These calculated values have been blurred a little, so none is exact

## rhombohedral LaAlO3, manganese interstitial migration, neutral, unpaired electrons: 1
approximate r2SCAN meta-GGA results
migration energy along [1 2 -1]: 2.1 eV

## 3C-SiC, silicon-vacancy-assisted migration of silicon-site gallium, -2 charge state, unpaired electrons: 3
approximate r2SCAN meta-GGA results
remark: The lowest form has the vacancy as far from the guest as the definition allows, so they may repel, and be kept together only by the definition; If the spin changes on the way, to 1 unpaired electrons, the barrier in r2SCAN could be as low as 3.69 eV; If the spin changes on the way, to 1 unpaired electrons, the barrier in HSE06 could be as low as 3.60 eV
ΔEm for 3D migration: 3.16 eV

## YOF (space group R-3m), S migration by the interstitial mechanism, rhombohedral, charge +2
approximate HSE06 hybrid DFT results
remark: In r2SCAN a form with the displaced host atom further from the guest, or the host further rearranged, lies up to 0.6 eV below the lowest compact form; In r2SCAN the search met a form with two or more host atoms on other elements' sites, 2.3 eV under the path's top
migration barrier in the (0 0 1) plane: 2 eV

## ZnO, oxygen-vacancy-assisted migration of oxygen-site carbon, neutral
approximate HSE06 hybrid DFT results
ΔEm for 3D migration: 2.27 eV

## anatase TiO2, silicon interstitial migration, +4 charge state
approximate r2SCAN meta-GGA results
ΔEm for 3D migration: 2.25 eV

## rhombohedral LiTaO3, oxygen-vacancy-assisted migration of oxygen-site carbon, neutral
approximate HSE06 hybrid DFT results
remark: The lowest form's or the saddle's largest moves, in the smaller cell and then in HSE06, add up to over 0.8 Å, so HSE06's value is less sure
migration barrier in the (0 0 1) plane: 2.48 eV

## bixbyite In2O3, oxygen-vacancy-assisted migration of oxygen-site fluorine, +1 charge state
approximate r2SCAN meta-GGA results
remark: r2SCAN's barrier changed by -0.48 eV from the smaller supercell to the larger, so it may not be converged in the cell's size; The final single points moved r2SCAN's barrier by +0.17 eV, so it depends on the k-points, or on which electronic state a run finds; At the lowest form or the saddle a carrier is only weakly bound, and spreads over much of the supercell
ΔEm for 3D migration: 1.68 eV

## rutile SnO2, tin-vacancy-assisted migration of tin-site hafnium, -4 charge state
approximate r2SCAN meta-GGA results
remark: r2SCAN's barrier changed by -0.36 eV from the smaller supercell to the larger, so it may not be converged in the cell's size
migration energy along [0 0 1]: 3.1 eV

## ordered zinc-blende In0.5Ga0.5As, germanium interstitial migration, +2 charge state
approximate r2SCAN meta-GGA results
migration barrier in the (0 0 1) plane: 0.74 eV

## hexagonal BN, aluminum interstitial migration, +1 charge state
approximate r2SCAN meta-GGA results
migration barrier in the (0 0 1) plane: 0.26 eV

## Ir, iridium-vacancy-assisted migration of iridium-site zinc
approximate r2SCAN meta-GGA results
ΔEm for 3D migration: 2.25 eV

## bixbyite Y2O3, lithium interstitial migration, +1 charge state
approximate r2SCAN meta-GGA results
ΔEm for 3D migration: 0.86 eV

## Ta (space group Im-3m), Ti migration by the vacancy mechanism, bcc, on Ta's site, paired with a vacancy of Ta
approximate r2SCAN meta-GGA results
ΔEm for 3D migration: 1.26 eV

## TiC (space group Fm-3m), W migration by the vacancy mechanism, rock-salt, on Ti's site, paired with a vacancy of Ti
approximate r2SCAN meta-GGA results
remark: The C atoms round a vacancy of Ti can bond to each other in many ways, of which a search meets only some
ΔEm for 3D migration: 6.6 eV

## GaP, tungsten interstitial migration, neutral
approximate r2SCAN meta-GGA results
remark: If the spin changes on the way, to 2 unpaired electrons, the barrier in r2SCAN in the smaller cell could be as low as 2.00 eV; If the spin changes on the way, to 4 unpaired electrons, the barrier in r2SCAN could be as low as 1.76 eV; If the spin changes on the way, to 4 unpaired electrons, the barrier in HSE06 could be as low as 1.84 eV
ΔEm for 3D migration: 2.25 eV

## tetragonal SnO, tungsten interstitial migration, +2 charge state, unpaired electrons: 2
approximate r2SCAN meta-GGA results
remark: The search reached its limit of time before it had tried every likely hop, so a lower path is likelier than usual; r2SCAN's barrier changed by +0.36 eV from the smaller supercell to the larger, so it may not be converged in the cell's size; If the spin changes on the way, to 0 unpaired electrons, the barrier in r2SCAN could be as low as 2.15 eV; If the spin changes on the way, to 0 unpaired electrons, the barrier in HSE06 could be as low as 2.08 eV
migration barrier in the (0 0 1) plane: 2.52 eV